* La₂Ni₃/Si (110) stack, with Ge segregation: ML-r2SCAN with HSE06 band edges (remark: this method failed a lab check) n-type Schottky barrier 0.49 eV
* TaPt₃/BAs (001) stack: ML-r2SCAN with HSE06 band edges (remark: this method failed a lab check) n-type Schottky barrier 1.35 eV
* Pt3Pb on Si(111), with segregated Pd: ML-r2SCAN with HSE06 band edges (remark: this method failed a lab check) n-type Schottky barrier 0.69 eV
* Nb₃Ir/SiGe (100) stack: ML-r2SCAN with HSE06 band edges (remark: this method failed a lab check) n-type Schottky barrier 0.57 eV
* FeCo2Al on GaP(001): ML-r2SCAN with HSE06 band edges (remark: this method failed a lab check) n-type Schottky barrier 1.12 eV
* LaIr₂/β-Ga₂O₃ (001) stack: ML-r2SCAN with HSE06 band edges (remark: this method failed a lab check) n-type Schottky barrier 0.21 eV
* BaGe/AlGaSb₂ (001) stack: ML-r2SCAN with HSE06 band edges (remark: this method failed a lab check) n-type Schottky barrier 0.25 eV
* VPd₃/BP (001) stack: ML-r2SCAN with HSE06 band edges (remark: this method failed a lab check) n-type Schottky barrier 1.33 eV
* ZrCr₂/AlN (000-1) stack: ML-r2SCAN with HSE06 band edges (remark: this method failed a lab check) n-type Schottky barrier 1.73 eV
* PdSb/GaN (0001) stack: ML-r2SCAN with HSE06 band edges (remark: this method failed a lab check) n-type Schottky barrier 0.87 eV
* YGe on 6H-SiC(0001): ML-r2SCAN with HSE06 band edges (remark: this method failed a lab check) n-type Schottky barrier 0.92 eV
* Yb/O-terminated diamond (110) stack: ML-r2SCAN with HSE06 band edges (remark: this method failed a lab check) n-type Schottky barrier 3.68 eV